Estimated by a model fitted to DFT

According to ML-HSE06, the C_N-F_N pair in wurtzite GaN has an energy lowering upon pairing, C_N(-1) + F_N(+2) → C_N–F_N(+1) of 1.12 eV.